Estimates, from a fitted model

# ML-estimated volume per atom V₀ [Å³]; ML-estimated temperature of fusion [kelvins]; ML-estimated isotropic shear modulus [GPa]
Ce1 Ni13: 12.06 1580 74
Nb5 P4: 16.12 2219 100
TaPd2Se2: 18.28 1343 29
Co2 Cu1 Ge4 O12 (P$\bar{1}$): 11.67 1462 49
BiAl0.95Ge0.05Te3: 32.1 935 15
As2 Cd4 O7: 14.53 1248 25
Li8 O10 Ru2 Sr1: 9.53 1382 57
Fe1 In2 Ni1: 16.46 1124 42
Cd2GeSe4: 26.4 1126 17
NbH$_{14}$C$_4$Cl$_5$O$_2$: 12.53 357 5.1
Cu6 Eu6 Hg1 In15: 23.5 1012 29
Mg3Zr: 22.1 1173 34
FeB2Se: 11.41 1489 76
Fe3Ir22H8: 11.49 1573 110
Fe3 O12 Sm1 Y4 (R32): 12.31 1988 72
As5 Ce1: 22.9 1201 32
CaLiSbS3: 22.2 1083 22
Mn3 Sc2 Si1 Yb3: 22.0 1204 32
Dy2 Pd3 Si7: 16.98 1489 56
Cu1 Ge1 K1 Se3: 26.0 875 13
Rb2Sr2Ce4S3O18: 15.29 1615 35
Sn1 Te2 V1: 25.8 1108 21
PH$_8$C$_3$N$_2$O$_4$ (P2$_1$/c): 9.25 391 7.9
Mo1 O12 Sm2 Te3: 14.43 1266 34
Ga1 Sb1 Tl1: 27.0 580 17
Ni1 S2 Y1: 18.48 1566 37
Rb4Na2Fe2O5: 18.92 1071 16
F12 O2 S1 Sb2 Te3: 18.18 499 8
Hf$_2$H$_{12}$C$_4$Cl$_2$O: 11.24 585 11
Mn3 O36 Pr14 Te6 (R$\bar{3}$c): 14.96 1718 44
ZnH4Li2: 9.50 592 26
Ru1 Sb3 Sm1: 23.5 1479 45